Machine-learning estimates, not calculations

## I41/a BaMoO4(001) on I-42d ZnSiAs2(100)
surrogate r2SCAN+rVV10 results
W_sep: 0.35 J/m²

## Pd2Si(10-10) [P-62m] with a Bi2Ir2O7(111) [Fd-3m] overlayer
surrogate r2SCAN+rVV10 results
W_sep: 2.46 J/m²